# ML estimates

Ru (0001) [P6_3/mmc] on a BPO4 (100) [I-4] substrate / ML-r²SCAN+rVV10 with HSE06 band edges (remark: this method failed a lab check) / n-SBH: 2.9 eV
Pt (111) [Fm-3m] on a SrSb2O6 (11-20) [P-31m] substrate / ML-r²SCAN+rVV10 with HSE06 band edges (remark: this method failed a lab check) / n-SBH: 1.9 eV
CuSe2 (010) [Pnnm] on a SmSI (0001) [R-3m] substrate / ML-r²SCAN+rVV10 with HSE06 band edges (remark: this method failed a lab check; 4f levels left out) / n-SBH: 1.6 eV
Sr2Nb5O9 (001) [P4/mmm] on a SnSe2 (0001) [P-3m1] substrate / ML-r²SCAN+rVV10 with HSE06 band edges (remark: this method failed a lab check) / n-SBH: 0.2 eV
PtAl (100) [P2_13] on an AlGaAs2 (100) [P-4m2] [zincblende (110)] substrate / ML-r²SCAN+rVV10 with HSE06 band edges (remark: this method failed a lab check) / n-SBH: 1.1 eV
Ti5Si3 (0001) [P6_3/mcm] on a SrTiN2 (001) [P4/nmm] substrate / ML-r²SCAN+rVV10 with HSE06 band edges (remark: this method failed a lab check) / n-SBH: 0.0 eV
FePd (001) [P4/mmm] on an AuBr (001) [P4_2/ncm] substrate / ML-r²SCAN+rVV10 with HSE06 band edges (remark: this method failed a lab check) / n-SBH: 1.8 eV
Fd-3m NdPt2(110) on I4/mmm Ba2SnO4(001) / ML-r²SCAN+rVV10 with HSE06 band edges (remark: this method failed a lab check; 4f levels left out) / n-SBH: 0.6 eV
Pm-3m BaNbO3(100) on Fd-3m MgRh2O4(100) / ML-r²SCAN+rVV10 with HSE06 band edges (remark: this method failed a lab check) / n-SBH: 1.6 eV
TaN (10-10) [P-62m] on a Sb2Te3 (0001) [R-3m] substrate / ML-r²SCAN+rVV10 with HSE06 band edges (remark: this method failed a lab check) / n-SBH: -0.2 eV
IrO2 (101) [P4_2/mnm] on a GeO2 (101) [P4_2/mnm] substrate / ML-r²SCAN+rVV10 with HSE06 band edges (remark: this method failed a lab check) / n-SBH: 1.4 eV
R-3m PdCoO2(01-15) on Pbam Pb3O4(110) / ML-r²SCAN+rVV10 with HSE06 band edges (remark: this method failed a lab check) / n-SBH: 0.2 eV
I4/mmm ZrAl3(101) on P2/c MgWO4(010) / ML-r²SCAN+rVV10 with HSE06 band edges (remark: this method failed a lab check) / n-SBH: 0.3 eV
Fm-3m LaTe(100) on I-42d AgAlS2(103) / ML-r²SCAN+rVV10 with HSE06 band edges (remark: this method failed a lab check) / n-SBH: 0.9 eV
Sb (01-15) [R-3m] on a KLaS2 (10-14) [R-3m] substrate / ML-r²SCAN+rVV10 with HSE06 band edges (remark: this method failed a lab check) / n-SBH: 1.7 eV
YSi2 (11-20) [P6/mmm] on a MgB4 (100) [Pnma] substrate / ML-r²SCAN+rVV10 with HSE06 band edges (remark: this method failed a lab check) / n-SBH: 1.0 eV
Bi (01-12) [R-3m] on a ZrO2 (001) [P4_2/nmc] substrate, fit 3 / ML-r²SCAN+rVV10 with HSE06 band edges (remark: this method failed a lab check) / n-SBH: 1.2 eV
ScB2 (11-20) [P6/mmm] on an InPO4 (011) [Cmcm] substrate / ML-r²SCAN+rVV10 with HSE06 band edges (remark: this method failed a lab check) / n-SBH: 1.0 eV
VTc (111) [Pm-3m] on a ZnF2 (101) [P4_2/mnm] substrate / ML-r²SCAN+rVV10 with HSE06 band edges (remark: this method failed a lab check) / n-SBH: 1.4 eV
ScB2 (0001) [P6/mmm] on a GeTe (11-20) [R3m] substrate / ML-r²SCAN+rVV10 with HSE06 band edges (remark: this method failed a lab check) / n-SBH: 0.4 eV
DyH2 (111) [Fm-3m] on a C (100) [Fd-3m] substrate / ML-r²SCAN+rVV10 with HSE06 band edges (remark: this method failed a lab check; 4f levels left out) / n-SBH: 4.4 eV
TmIn3 (100) [Pm-3m] on a BaO (100) [Fm-3m] substrate, fit 2 / ML-r²SCAN+rVV10 with HSE06 band edges (remark: this method failed a lab check; 4f levels left out) / n-SBH: 0.0 eV
ZrRu (110) [Pm-3m] on a BaSe3 (100) [P-42_1m] substrate / ML-r²SCAN+rVV10 with HSE06 band edges (remark: this method failed a lab check) / n-SBH: 1.1 eV
PtCoO2 (0001) [R-3m] on an Y2SiO5 (11-1) [C2/c] substrate / ML-r²SCAN+rVV10 with HSE06 band edges (remark: this method failed a lab check) / n-SBH: 2.9 eV
PtGe2 (010) [Pnnm] on an InGa3N4 (010) [Cm] [wurtzite (11-20)] substrate / ML-r²SCAN+rVV10 with HSE06 band edges (remark: this method failed a lab check) / n-SBH: 0.4 eV
ErAs (100) [Fm-3m] on an AlInN2 (100) [Pmc2_1] [wurtzite (11-20)] substrate / ML-r²SCAN+rVV10 with HSE06 band edges (remark: this method failed a lab check; 4f levels left out) / n-SBH: 0.7 eV
TiRe (110) [Pm-3m] on a HfSe3 (001) [P2_1/m] substrate / ML-r²SCAN+rVV10 with HSE06 band edges (remark: this method failed a lab check) / n-SBH: -0.1 eV
P-3m1 Sb2Te(0001) on P-3m1 MgI2(0001) / ML-r²SCAN+rVV10 with HSE06 band edges (remark: this method failed a lab check) / n-SBH: 1.7 eV
CoSn (0001) [P6/mmm] on a Sr2TiO4 (001) [I4/mmm] substrate / ML-r²SCAN+rVV10 with HSE06 band edges (remark: this method failed a lab check) / n-SBH: 0.6 eV
TaNi3 (001) [Pmmn] on a GeO2 (100) [P4_2/mnm] substrate / ML-r²SCAN+rVV10 with HSE06 band edges (remark: this method failed a lab check) / n-SBH: 0.2 eV
Fm-3m Co2MnAl(100) on Fddd Sc2Te3(001) / ML-r²SCAN+rVV10 with HSE06 band edges (remark: this method failed a lab check) / n-SBH: 0.2 eV
AlTi4N3 (0001) [P6_3/mmc] on a MgBe2N2 (0001) [P-3m1] substrate, fit 4 / ML-r²SCAN+rVV10 with HSE06 band edges (remark: this method failed a lab check) / n-SBH: 2.8 eV